Q: What does ML-r2SCAN+rVV10 give for cubic VH2 (111) on hexagonal NbN (10-10) (remark: this method failed a lab check)?
A: The work of separation is 2.21 J/m².